Surrogate-model predictions

[ML-predicted r2SCAN+rVV10] cubic PtSn2(110) on a cubic dysprosium dihydride (110) substrate: work of separation = 1.44 J/m²
[ML-predicted r2SCAN+rVV10] monoclinic zirconium molybdate (20-1) on a rhombohedral NaTmS2(0001) substrate: work of separation = 0.6 J/m²
[ML-predicted r2SCAN+rVV10] Fm-3m Au(111) on I41/amd YPO4(110) (remark: this method failed a lab check: work of separation): work of separation = 0.58 J/m²
[ML-predicted r2SCAN+rVV10] Pa-3 PdSb2(110) on Fm-3m Cu(111): work of separation = 2.15 J/m²
[ML-predicted r2SCAN+rVV10] hexagonal Ta5N6(0001) on a cubic calcium(111) substrate: work of separation = 2.12 J/m²
[ML-predicted r2SCAN+rVV10] I41md TaP(101) on I-42d MgGeP2(001) (remark: this method failed a lab check: work of separation): work of separation = 2.7 J/m²
[ML-predicted r2SCAN+rVV10] cubic PtSn2(110) on a hexagonal beryllium oxide (11-20) substrate (remark: this method failed a lab check: work of separation): work of separation = 0.34 J/m²
[ML-predicted r2SCAN+rVV10] P-3m1 Ag2F(10-10) on P-3m1 PtSe2(0001): work of separation = 0.68 J/m²
[ML-predicted r2SCAN+rVV10] P6/mmm SrAg5(0001) on P63/mmc Pt2B(0001): work of separation = 2.93 J/m²
[ML-predicted r2SCAN+rVV10] hexagonal gallium(II) sulfide (0001) on a tetragonal lutetium orthovanadate (100) substrate: work of separation = 0.33 J/m²
[ML-predicted r2SCAN+rVV10] cubic BaNbO3(110) on a cubic lanthanum monosulfide (100) substrate: work of separation = 1.11 J/m²
[ML-predicted r2SCAN+rVV10] orthorhombic Ir2Si(010) on a hexagonal Nb3Te4(10-10) substrate: work of separation = 2.05 J/m²